ML-r²SCAN gives Cr3Pt12Al in Pm a shear modulus G of 81 GPa. ML-r²SCAN gives Ho3Co4Ga4 in Immm a shear modulus G of 40.6 GPa.